# Surrogate-model predictions for possibly hypothetical materials (not first-principles results)

formula  space group  case  theory  remark  result
P4mm PbTiO3(100) on P-3m1 Pd3P2S8(0001)  -  -  ML-r²SCAN+rVV10 with HSE06 band edges  -  valence offset (film less substrate) 1.4 eV
PbPd₂TiO₅  P2₁/c  -  ML-DFT-r2SCAN  -  energy of formation -1.6 eV/atom
amorphous Ge17Se77Ta6  -  -  ML-r²SCAN+rVV10  a learned potential made the glass  density 4.4 g/cm³
a-GeSbTe (atomic ratio Ge:Sb:Te = 5:9:86)  -  -  ML-r²SCAN+D3  a learned potential made the glass  formation energy 0.1 eV/atom
Hf₃Np₂O₉  P-1  -  ML-DFT-r2SCAN  -  bulk modulus 163 GPa
Ba₅TiO₄Br₆  P2/m  -  ML-r²SCAN+rVV10  -  bulk modulus 34 GPa
zirconia–crystalline VWN₂ interface, interfacial oxygen 4.5 nm⁻²  -  -  ML-DFT-r2SCAN  a learned potential made the glass; this method failed a lab check  effective work function 4.8 eV
Cu(P) alloy at 700 K  -  -  ML-DFT-r2SCAN  -  free energy of segregation to grain boundaries -0.8 eV
Lu2Mg3Te4Se2  Cm  -  ML-DFT-r2SCAN  -  mean electron mass 0.5 m_e
K₂TiSe₃  Cmcm  Br incorporated on the Se sublattice  ML-r²SCAN with HSE06 band edges  further charges may be stable  transition level above valence band (+1/0) 1.4 eV
rhombohedral gallium oxide (0001) covered by tetragonal tantalum phosphide (001)  -  -  ML-r²SCAN+rVV10  this method failed a lab check  work of separation 2.7 J/m²
potassium tantalate/SrHf₀.₂₅Ti₀.₇₅O₃ heterojunction, strained to Sr₀.₅Pb₀.₅HfO₃ (001)  -  -  an ML model of a dielectric-dependent hybrid with spin–orbit coupling  this method failed a lab check  electron barrier from the first layer into the second 0.0 eV